Machine-learning estimates, not calculations

{"compound": "HfRu(100)/SnO₂(100) interface", "method": "ML-r2SCAN+rVV10", "remark": "this method failed a lab check: work of separation", "work of separation W_sep [J m⁻²]": 4.98}
{"compound": "Sb(0001)/ScGe₂(021) interface", "method": "ML-r2SCAN+rVV10", "work of separation W_sep [J m⁻²]": 0.75}
{"compound": "Bi₂O₃(010)/cubic HfO₂(110) interface", "method": "ML-r2SCAN+rVV10", "work of separation W_sep [J m⁻²]": 0.86}
{"compound": "ScAl₃(111)/CuInSe₂(103) interface", "method": "ML-r2SCAN+rVV10", "remark": "this method failed a lab check: work of separation", "work of separation W_sep [J m⁻²]": 1.57}
{"compound": "F-43m NiMnSb(111) on I-4 BAsO4(100)", "method": "ML-r2SCAN+rVV10", "remark": "this method failed a lab check: work of separation", "work of separation W_sep [J m⁻²]": 1.81}
{"compound": "Ir₃Si(101)/Au(100) interface", "method": "ML-r2SCAN+rVV10", "work of separation W_sep [J m⁻²]": 3.03}
{"compound": "Ta₆S(001)/Ir(111) interface", "method": "ML-r2SCAN+rVV10", "work of separation W_sep [J m⁻²]": 5.66}
{"compound": "BaS(100)/ZrS₂(0001) interface", "method": "ML-r2SCAN+rVV10", "work of separation W_sep [J m⁻²]": 0.42}
{"compound": "Mn₅Ge₃(101̄0)/HfIr₃(111) interface", "method": "ML-r2SCAN+rVV10", "work of separation W_sep [J m⁻²]": 3.72}
{"compound": "Imm2 Cu2SnTe3(010) on I4/m Ba2CaWO6(112)", "method": "ML-r2SCAN+rVV10", "remark": "this method failed a lab check: work of separation", "work of separation W_sep [J m⁻²]": 0.67}
{"compound": "hexagonal NbN(101̄2)/Sn(110) interface", "method": "ML-r2SCAN+rVV10", "work of separation W_sep [J m⁻²]": 2.66}
{"compound": "LaCuOS(001)/HfSe₃(001) interface", "method": "ML-r2SCAN+rVV10", "work of separation W_sep [J m⁻²]": 0.83}
{"compound": "Ir(100)/Zr₅Si₃(0001) interface", "method": "ML-r2SCAN+rVV10", "work of separation W_sep [J m⁻²]": 5.31}
{"compound": "IrO₂(110)/TiO₂(100) (P4₂/mnm) interface", "method": "ML-r2SCAN+rVV10", "remark": "this method failed a lab check: work of separation", "work of separation W_sep [J m⁻²]": 1.09}
{"compound": "FeNi₃(111)/TbZn(100) interface", "method": "ML-r2SCAN+rVV10", "work of separation W_sep [J m⁻²]": 3.77}
{"compound": "K(110)/ScAuSn(110) interface", "method": "ML-r2SCAN+rVV10", "remark": "this method failed a lab check: work of separation", "work of separation W_sep [J m⁻²]": 1.16}